ML-DFT (r2SCAN) predicts that Al2SnO5 (100) in Pnnm has an OOH adsorption energy (r2SCAN) of 3.84 eV.